Surrogate-model predictions

[ML-r2SCAN+rVV10] film of tetragonal Hf3Si2(100) on orthorhombic Mo2C(111): interface separation energy = 5.75 J m⁻²
[ML-r2SCAN+rVV10] film of tetragonal TiH2(101) on monoclinic Ni3Sn4(100): interface separation energy = 2.28 J m⁻²
[ML-r2SCAN+rVV10] film of cubic Nb(100) on tetragonal AgTaF6(001) (remark: this method failed a lab check: work of separation): interface separation energy = 1.76 J m⁻²
[ML-r2SCAN+rVV10] film of W(100) [Pm-3n] on cubic TbHg(110): interface separation energy = 3.43 J m⁻²
[ML-r2SCAN+rVV10] film of monoclinic BiVO4(11-1) on hexagonal BN(0001): interface separation energy = 0.36 J m⁻²
[ML-r2SCAN+rVV10] Fm-3m Au(111) on Pm-3m HfIr3(110): interface separation energy = 3.39 J m⁻²
[ML-r2SCAN+rVV10] film of orthorhombic Gd3GaO6(110) on cubic Si(100): interface separation energy = 1.3 J m⁻²
[ML-r2SCAN+rVV10] film of tetragonal BaNb4O6(001) on cubic KH(110) (remark: this method failed a lab check: work of separation): interface separation energy = 1.65 J m⁻²